Machine-learning estimates, not calculations

* CoSi(110) [P213] on Ta2C(01-11) [P-3m1]: surrogate r2SCAN+rVV10 ideal work of separation (W_sep) 3.45 J/m^2
* Au(111) [Fm-3m] on Y2Ti2O7(100) [Fd-3m]: surrogate r2SCAN+rVV10 (remark: this method failed a lab check: work of separation) ideal work of separation (W_sep) 0.68 J/m^2
* W(100) [Im-3m] on BaAg5(0001) [P6/mmm]: surrogate r2SCAN+rVV10 ideal work of separation (W_sep) 2.86 J/m^2
* LaInO3(110) [Pnma] on InF3(01-12) [R-3c]: surrogate r2SCAN+rVV10 ideal work of separation (W_sep) 1.69 J/m^2